Estimated by a model fitted to DFT

Formula; Functional; Ideal work of separation (W_sep) [J/m²]
P-3m1 TiSe2(0001) on Fm-3m Pd(100); estimated r²SCAN+rVV10; 1.67